* NaUSbO6 (space group Imma): ML-DFT-r2SCAN c-axis hole mass mh,c 2.44 m₀
* Si12H9O3PSe (space group R3c): ML-r2SCAN+rVV10 c-axis hole mass mh,c 3.7 m₀
* NaTl2NbS4 (space group I-42m): ML-r2SCAN+rVV10 c-axis hole mass mh,c 1.35 m₀
* Cs3RbTe2 (space group P-4m2): ML-r2SCAN+rVV10 c-axis hole mass mh,c 2.43 m₀
* CoMnMgF6 (space group P-31c): ML-r2SCAN+U c-axis hole mass mh,c 5.3 m₀
* LaTh2As3Te (space group P312): ML-r2SCAN+rVV10 c-axis hole mass mh,c 0.59 m₀
* K3UH2Cl6 (space group C2/m): ML-r2SCAN+U c-axis hole mass mh,c 49 m₀
* Cs2HfCl2F4 (space group P21): ML-r2SCAN+rVV10 c-axis hole mass mh,c 11.3 m₀
* LiLaY2Ag2S6 (space group P21): ML-DFT-r2SCAN c-axis hole mass mh,c 0.87 m₀
* BaTi(NdO3)2 (space group R-3m): ML-DFT-r2SCAN c-axis hole mass mh,c 2.96 m₀
* KReO4 (space group I41/a): ML-DFT-r2SCAN c-axis hole mass mh,c 12.2 m₀
* KCO2As4 (space group P21): ML-DFT-r2SCAN c-axis hole mass mh,c 3.0 m₀
* K6Na3GaSb4 (space group P63/mmc): ML-r2SCAN+rVV10 c-axis hole mass mh,c 1.40 m₀
* K9Co7O16 (space group C2): ML-r2SCAN+U c-axis hole mass mh,c 8.5 m₀
* Rb2TcI5F (space group I4mm): ML-r2SCAN+rVV10 c-axis hole mass mh,c 2.03 m₀
* K2Ca(TeO3)2 (space group R-3m): ML-DFT-r2SCAN c-axis hole mass mh,c 6.0 m₀